Calculated results with some random noise added

1. monoclinic HfO2 in P21/c, C on O's site next to a vacancy of O: approximate HSE06 (remark: C_O–v_O(+8) may not be converged; the host may rearrange around C_O(+6); C_O(+6) may not be converged) binding energy (positive if they attract) (C_O(+6) + v_O(+2) → C_O–v_O(+8)) -2.1 eV